ML-HSE06+SOC gives the InGaAs (87.5% In)/In0.5625Ga0.4375As0.0625P0.9375 interface on InP(001) (remark: this method failed a lab check) a CBO (In0.5625Ga0.4375As0.0625P0.9375 − In0.875Ga0.125As) of 0.58 eV.
ML-DFT-r2SCAN gives Ba3Ru2SbO9 (#194) a predicted E_gap of 0.07 eV.
ML-DFT-r2SCAN predicts that Be8Si18O41(BO3)2 (P1) has a modulus of rigidity (G) of 40.4 GPa.
ML-HSE06+SOC predicts that Si0.0625Ge0.9375/Si0.875Sn0.125 on Si0.5Ge0.5(110) (remark: this method failed a lab check) has a CBO (Si0.875Sn0.125 − Si0.0625Ge0.9375) of -0.35 eV.
ML-r2SCAN+rVV10 gives ScAs3Se6 (#10) an E_form of -0.54 eV atom⁻¹.
ML-r2SCAN+rVV10 with HSE06 band edges predicts that the monoclinic ZrO2(111)/orthorhombic AlGaN2(010) [wurtzite (10-10)] heterojunction has a VBO (ZrO2 − AlGaN2) of -1.22 eV.
ML-r2SCAN+rVV10 with HSE06 band edges predicts that rutile-type RuO2(101) on hexagonal Sc2O2S(0001) (remark: this method failed a lab check) has an n-type Schottky barrier of 2.12 eV.
ML-DFT-r2SCAN predicts that barium magnesium tungsten oxide (Ba2MgWO6) (#225) has an ε_∞ of 4.22.
ML-DFT-r2SCAN gives YSiCl7 (#4) an electron effective mass of 4.9 m0.
ML-DFT-r2SCAN gives CaRuSiSe5 (001) (#4) a surface energy per unit area of 0.32 J/m2.
ML-DFT-r2SCAN gives ScSe5In6 (#71) an E_form of -0.67 eV atom⁻¹.
ML-DFT-r2SCAN gives La12Zr2PbC2O28 (P-1) (remark: without LO-TO splitting) a highest optical phonon frequency at Γ of 1318 cm⁻¹.